Formula & Symmetry & Theory & Ionization energy [eV] \\
\hline
AgAuSc2O4(01-11) surface & P-3m1 & ML-r2SCAN+rVV10 & 5.0 \\